Estimated by a model fitted to DFT

Si, aluminum–vacancy pair (Al_{Si}–V_{Si}) by ML-HSE06 => pair binding energy (Fermi level at the valence band maximum, positive = bound) 1.73 eV